## cubic NiMnSb(110)/cubic BaS(100)
ML-r2SCAN+rVV10 with HSE06 band edges results
remark: this method failed a lab check
electron barrier: 0.76 eV

## cubic MgPd(111)/rhombohedral CuAlO2(01-12)
ML-r2SCAN+rVV10 with HSE06 band edges results
remark: this method failed a lab check
electron barrier: 1.39 eV

## TiSi2(010) [Fddd]/rock-salt KH(100)
ML-r2SCAN+rVV10 with HSE06 band edges results
remark: this method failed a lab check
electron barrier: 1.21 eV

## cubic Fe(111)/monoclinic Bi2O3(10-1)
ML-r2SCAN+rVV10 with HSE06 band edges results
remark: this method failed a lab check
electron barrier: 1.01 eV

## hexagonal TaB2(10-11)/orthorhombic Cs2Se3(110)
ML-r2SCAN+rVV10 with HSE06 band edges results
remark: this method failed a lab check
electron barrier: 0.99 eV

## R-3m PtCoO2(0001) on Fm-3m MgO(100)
ML-r2SCAN+rVV10 with HSE06 band edges results
remark: this method failed a lab check
electron barrier: 3.04 eV

## FeB-type ZrGe(110)/chalcopyrite MgGeAs2(001)
ML-r2SCAN+rVV10 with HSE06 band edges results
remark: this method failed a lab check
electron barrier: 0.98 eV

## ZrSi2-type HfGe2(021)/tetragonal MgSiAs2(110)
ML-r2SCAN+rVV10 with HSE06 band edges results
remark: this method failed a lab check
electron barrier: 0.66 eV

## orthorhombic BaPd(010)/cubic Li2S(111)
ML-r2SCAN+rVV10 with HSE06 band edges results
remark: this method failed a lab check
electron barrier: 0.84 eV

## bcc Cr(100)/orthorhombic BaGeO3(001)
ML-r2SCAN+rVV10 with HSE06 band edges results
remark: this method failed a lab check
electron barrier: 0.35 eV

## rhombohedral Ni3C(01-12)/monoclinic V2O5(001)
ML-r2SCAN+rVV10 with HSE06 band edges results
remark: this method failed a lab check
electron barrier: 0.30 eV

## orthorhombic ZrTe5(021)/cubic SrSe(100)
ML-r2SCAN+rVV10 with HSE06 band edges results
remark: this method failed a lab check
electron barrier: 2.17 eV

## Fm-3m DyH2(111) on Fm-3m YN(100)
ML-r2SCAN+rVV10 with HSE06 band edges results
remark: this method failed a lab check; 4f levels left out
electron barrier: -0.30 eV

## C15 LuIr2(100)/rock-salt MgO(100)
ML-r2SCAN+rVV10 with HSE06 band edges results
remark: this method failed a lab check
electron barrier: 2.95 eV

## tetragonal NbP(001)/rhombohedral AgScO2(01-12)
ML-r2SCAN+rVV10 with HSE06 band edges results
remark: this method failed a lab check
electron barrier: 1.03 eV

## P63/mmc Zr2InN(0001) on Fm-3m ZrO2(110)
ML-r2SCAN+rVV10 with HSE06 band edges results
remark: this method failed a lab check
electron barrier: 0.49 eV

## tetragonal TaP(103)/trigonal La2O3(0001), lattice match 3
ML-r2SCAN+rVV10 with HSE06 band edges results
remark: this method failed a lab check
electron barrier: 2.10 eV

## P63/mmc Ti2AlC(0001) on I41/a SrAu2O4(112)
ML-r2SCAN+rVV10 with HSE06 band edges results
remark: this method failed a lab check
electron barrier: 1.30 eV

## fcc Cu(111)/cubic BaSe(100)
ML-r2SCAN+rVV10 with HSE06 band edges results
remark: this method failed a lab check
electron barrier: 0.52 eV

## hexagonal Ru7B3(11-20)/tetragonal AlInP2(100) [zincblende (110)]
ML-r2SCAN+rVV10 with HSE06 band edges results
remark: this method failed a lab check
electron barrier: 1.02 eV

## tetragonal Mo5Si3(110)/trigonal BaMg2As2(0001), lattice match 2
ML-r2SCAN+rVV10 with HSE06 band edges results
remark: this method failed a lab check
electron barrier: 0.34 eV

## Pmmn Ag3Sn(100) on R-3m RbTmO2(0001)
ML-r2SCAN+rVV10 with HSE06 band edges results
remark: this method failed a lab check; 4f levels left out
electron barrier: 4.39 eV

## cubic Nb3Ge(110)/tetragonal PbTiO3(100)
ML-r2SCAN+rVV10 with HSE06 band edges results
remark: this method failed a lab check
electron barrier: 0.34 eV

## tetragonal WB(001)/orthorhombic Ca2SnO4(010)
ML-r2SCAN+rVV10 with HSE06 band edges results
remark: this method failed a lab check
electron barrier: 1.16 eV

## tetragonal TiAl(001)/α-BiNbO4(010)
ML-r2SCAN+rVV10 with HSE06 band edges results
remark: this method failed a lab check
electron barrier: 0.75 eV

## L10 MnPt(110)/pyrochlore Ca2Nb2O7(110)
ML-r2SCAN+rVV10 with HSE06 band edges results
remark: this method failed a lab check
electron barrier: 0.64 eV

## tetragonal Sn(100)/rhombohedral LiTaO3(11-20)
ML-r2SCAN+rVV10 with HSE06 band edges results
remark: this method failed a lab check
electron barrier: 0.85 eV

## orthorhombic YGe3(001)/rhombohedral TiNb3O6(11-20)
ML-r2SCAN+rVV10 with HSE06 band edges results
remark: this method failed a lab check
electron barrier: 0.47 eV

## P63/mmc Hf(10-10) on R-3m SrZrN2(10-14)
ML-r2SCAN+rVV10 with HSE06 band edges results
remark: this method failed a lab check
electron barrier: -0.32 eV

## D88 Ti5Si3(10-10)/rhombohedral BaTiF6(11-20)
ML-r2SCAN+rVV10 with HSE06 band edges results
remark: this method failed a lab check
electron barrier: 0.47 eV

## hexagonal Re(0001)/cubic AlSb(110)
ML-r2SCAN+rVV10 with HSE06 band edges results
remark: this method failed a lab check
electron barrier: 0.77 eV

## orthorhombic VB(111)/cubic GaP(110)
ML-r2SCAN+rVV10 with HSE06 band edges results
remark: this method failed a lab check
electron barrier: 0.93 eV